A fitted model's guesses for real and hypothetical materials (not calculations).

Crystal, Theory, Remark, Barrier height ΦBn [eV]
Im-3m Mo(110) on P63mc CdS(10-10), ML-r2SCAN+rVV10 with HSE06 band edges, this method failed a lab check, 0.14
BaO(100) with a ZrH2(101) overlayer, ML-r2SCAN+rVV10 with HSE06 band edges, this method failed a lab check, 0.04
ScF3(110) with a Ti2AlC(0001) overlayer, ML-r2SCAN+rVV10 with HSE06 band edges, this method failed a lab check, 1.62
cubic ZnS(110) with a TaRu(111) overlayer, ML-r2SCAN+rVV10 with HSE06 band edges, this method failed a lab check, 1.16
P4/mmm TiAlN2(110) [rock salt (100)] on I-42d CdSnP2(110), ML-r2SCAN+rVV10 with HSE06 band edges, this method failed a lab check, 0.40
Fm-3m Ag(100) on Pa-3 PtP2(100), ML-r2SCAN+rVV10 with HSE06 band edges, this method failed a lab check, 1.07
P63mc MoN(10-10) on Fm-3m CdF2(110), ML-r2SCAN+rVV10 with HSE06 band edges, this method failed a lab check, 0.04
"Pm-3m TbZn(100) on Ia-3 In2O3(110), fit 2", ML-r2SCAN+rVV10 with HSE06 band edges, this method failed a lab check; 4f levels left out, -0.65
LiO(0001) with a PtSb(10-10) overlayer, ML-r2SCAN+rVV10 with HSE06 band edges, this method failed a lab check, 3.34
RbLuO2(0001) with an Ir2P(111) overlayer, ML-r2SCAN+rVV10 with HSE06 band edges, this method failed a lab check, 4.39
R-3m Sb(0001) on Fm-3m MgO(100), ML-r2SCAN+rVV10 with HSE06 band edges, this method failed a lab check, 4.52
SrAl4O7(100) with a Pd(111) overlayer, ML-r2SCAN+rVV10 with HSE06 band edges, this method failed a lab check, 2.78
InN(11-20) with an YPt3(100) overlayer, ML-r2SCAN+rVV10 with HSE06 band edges, this method failed a lab check, -0.64
Ba5Nb4O15(0001) with an Ir(100) overlayer, ML-r2SCAN+rVV10 with HSE06 band edges, this method failed a lab check, 0.61
Fm-3m Pd(111) on Fm-3m K2O(111), ML-r2SCAN+rVV10 with HSE06 band edges, this method failed a lab check, 2.55
SrHfO3(001) with a ZrB2(0001) overlayer, ML-r2SCAN+rVV10 with HSE06 band edges, this method failed a lab check, 1.14
Fm-3m TaN(100) on R3m InSe(0001), ML-r2SCAN+rVV10 with HSE06 band edges, this method failed a lab check, -0.02
GaS(0001) with a NbPd3(001) overlayer, ML-r2SCAN+rVV10 with HSE06 band edges, this method failed a lab check, 0.73
ZnAl2Se4(100) with a NbGa3(001) overlayer, ML-r2SCAN+rVV10 with HSE06 band edges, this method failed a lab check, 1.59
P63/mmc Ta2AlC(0001) on R3m InGaZnO4(11-20), ML-r2SCAN+rVV10 with HSE06 band edges, this method failed a lab check, -0.18
Mg2PN3(100) with a PrMg(110) overlayer, ML-r2SCAN+rVV10 with HSE06 band edges, this method failed a lab check; 4f levels left out, 2.69
Fm-3m LaMg3(111) on R-3m RbLaS2(0001), ML-r2SCAN+rVV10 with HSE06 band edges, this method failed a lab check, 2.43
"Ca4P2O(001) with an Au(111) overlayer, lattice match 2", ML-r2SCAN+rVV10 with HSE06 band edges, this method failed a lab check, 0.85
BaBiO3(20-1) with a Cu(100) overlayer, ML-r2SCAN+rVV10 with HSE06 band edges, this method failed a lab check, -0.02